Task: estimate the ML-r²SCAN with spin–orbit coupling result for rhombohedral TlAl(CO3)2 in R-3.
Answer: valence spin splitting coefficient α 0.0000 eV Å

Task: estimate the ML-r²SCAN shifted to the HSE06 gap result for tetragonal Cs2Ga2Ti3O10 in I4/mmm.
Answer: refractive index at 589 nm (across c) 1.95

Task: estimate the ML-r²SCAN, of the electrons alone, at long wavelengths result for monoclinic AgHgScTe3 in Cm.
Answer: birefringence 0.221

Task: estimate the ML-r²SCAN result for Y2Cu2O2TeS in P4mm.
Answer: mean longitudinal polar phonon 36.3 meV

Task: estimate the ML-r²SCAN with spin–orbit coupling result for orthorhombic Y2PoSe2 in Immm.
Answer: conduction spin splitting coefficient α 0.0000 eV Å

Q: What does ML-r²SCAN give for MgZn4Pd5 in P4/mmm?
A: The colour CIELAB (L*) is 80.4.

Q: What does ML-r²SCAN give for KTlBiF6 in P31c?
A: The largest longitudinal e is 1.02 C/m².

Task: estimate the ML-r²SCAN result for ScInTeO6 in P312.
Answer: hole mass (in the ab plane) 6.5 m_e

Task: estimate the ML-r²SCAN result for hexagonal KCdBe3F9 in P-6c2.
Answer: mean phonon frequency 372 cm-1

Task: estimate the ML-r²SCAN+rVV10 result for orthorhombic Ca2Mg3Bi4 in Cmce.
Answer: interband ε2 (1.5 eV) 13.7

Task: estimate the ML-r²SCAN result for monoclinic Zn8Co3Cu5Ir8 in Pm.
Answer: volume 13.1 Å³/atom

Q: What does ML-r²SCAN give for rhombohedral ZnP2N4 in R-3?
A: The electron polaron binding is 157 meV.